Machine-learning estimates, not calculations

ML-HSE06 predicts that Ti on Hf's site next to interstitial Cr in monoclinic HfO2 (P21/c) (remark: shallow levels aren't counted) has a transition level ε(+2/+1) measured from the VBM of 2.84 eV.

ML-HSE06 predicts that Ta incorporated on the Si sublattice paired with a Si self-interstitial in beta-trisilicon tetranitride (remark: shallow levels aren't counted) has a transition level ε(+3/+2) measured from the VBM of 1.53 eV.

estimated HSE06 gives Ge on Si's site next to Zn on Si's site in α-quartz SiO2 (P3221) a binding energy for neutral pair from neutral constituents (> 0 is attractive) of 0.26 eV.

surrogate HSE06 gives In incorporated on the Zr sublattice paired with W incorporated on the Zr sublattice in monoclinic zirconium oxide (remark: shallow levels aren't counted) a transition level ε(+2/+1) measured from the VBM of 0.25 eV.

ML-HSE06 gives Cr_i migration in carborundum (SiC) (P63mc) (4H, doubly positive) a migration barrier of 3.33 eV.

ML-predicted HSE06 gives Mg incorporated on the Ti sublattice paired with Nb incorporated on the Ti sublattice in anatase titanium(IV) oxide a binding energy for (Mg_Ti-Nb_Ti)⁻¹ from Mg_Ti⁻² + Nb_Ti⁺¹ (> 0 is attractive) of 0.2 eV.

ML-r2SCAN gives Fe_i migration in germanium oxide (GeO2) (P42/mnm) (rutile, doubly positive) a migration barrier of 0.67 eV.

ML-HSE06 predicts that Mn on Al's site next to Ti on Al's site in wurtzite AlN (P63mc) has a binding energy for (Mn_Al-Ti_Al)⁻¹ from Mn_Al⁻¹ + Ti_Al⁰ (> 0 is attractive) of 0.3 eV.

ML-predicted HSE06 gives a S antisite on the Mo site paired with Sr incorporated on the Mo sublattice in molybdenite (molybdenum(IV) sulfide) (P63/mmc) (remark: shallow levels aren't counted) a transition level ε(−1/−2) measured from the VBM of 0.87 eV.

ML-HSE06 gives Se on O's site next to interstitial H in InGaZnO4 (P2/m) (an ordered alloy) a binding energy for (Se_O-H_i)⁺³ from Se_O⁺² + H_i⁺¹ (> 0 is attractive) of -0.49 eV.

estimated HSE06 gives substitutional Be paired with substitutional Se in diamond cubic elemental silicon (Fd-3m) a binding energy for (Be_Si-Se_Si)⁰ from Be_Si⁻² + Se_Si⁺² (> 0 is attractive) of 2.11 eV.

estimated HSE06 predicts that Be on Ge's site next to a vacancy of Ge in diamond-cubic Ge (Fd-3m) (remark: shallow levels aren't counted) has a transition level ε(−2/−3) measured from the VBM of 0.63 eV.

estimated HSE06 predicts that As incorporated on the O sublattice paired with N incorporated on the O sublattice in monoclinic gallia (remark: shallow levels aren't counted) has a transition level ε(0/−2) measured from the VBM of 3.43 eV.

ML-HSE06 gives Ge incorporated on the Ti sublattice paired with Cl at an interstitial site in tetragonal strontium titanium oxide (remark: shallow levels aren't counted) a transition level ε(0/−1) measured from the VBM of 2.62 eV.

ML-HSE06 predicts that Zn incorporated on the Ga sublattice paired with Mn at an interstitial site in wurtzite gallium mononitride (P63mc) has a binding energy for (Zn_Ga-Mn_i)⁰ from Zn_Ga⁻¹ + Mn_i⁺¹ (> 0 is attractive) of 1.02 eV.

ML-estimated HSE06 predicts that Mg incorporated on the Hf sublattice paired with Si incorporated on the Zr sublattice in ordered Hf0.5Zr0.5O2 (Pc) (an ordered alloy) has a binding energy for neutral pair from neutral constituents (> 0 is attractive) of 1.3 eV.

ML-predicted HSE06 predicts that C on As's site next to Ta on Al's site in zinc-blende AlAs (F-43m) has a binding energy for (C_As-Ta_Al)⁺¹ from C_As⁻¹ + Ta_Al⁺² (> 0 is attractive) of 0.88 eV.

surrogate HSE06 predicts that Hf on In's site next to P on In's site in bixbyite In2O3 (Ia-3) has a binding energy for neutral pair from neutral constituents (> 0 is attractive) of 0.37 eV.

surrogate HSE06 predicts that Cu incorporated on the B sublattice paired with Si incorporated on the B sublattice in h-boron nitride (P63/mmc) has a binding energy for (Cu_B-Si_B)⁻¹ from Cu_B⁻² + Si_B⁺¹ (> 0 is attractive) of 2.23 eV.

ML-predicted r2SCAN predicts that diffusion of N-site Ga via N vacancies in tantalum(III) nitride (TaN) (P-6m2) (WC-type) has a migration barrier of 4.96 eV.

ML-estimated HSE06 gives In on W's site next to Ta on W's site in 2H-WSe2 (P63/mmc) a binding energy for Fermi level in the middle of the gap (> 0 is attractive) of -0.64 eV.

ML-HSE06 predicts that Be incorporated on the Si sublattice paired with W incorporated on the Si sublattice in disilicon dinitride oxide (Si2N2O) (Cmc21) has a binding energy for (Be_Si-W_Si)⁻³ from Be_Si⁻² + W_Si⁻¹ (> 0 is attractive) of -1.01 eV.

ML-predicted r2SCAN predicts that Mn_i migration in tin(II) oxide (SnO) (P4/nmm) (tetragonal, doubly positive) has a migration barrier of 0.67 eV.

ML-predicted r2SCAN gives Ni_i migration in hafnium(IV) silicate (HfSiO4) (I41/amd) (zircon-type, singly positive) a migration barrier of 0.45 eV.